Predictions of a model fitted to DFT for known or invented materials:

1. La<sub>5</sub>Bi<sub>4</sub>S (I4/m): ML-r2SCAN+rVV10 predicted bandgap energy 0.00 eV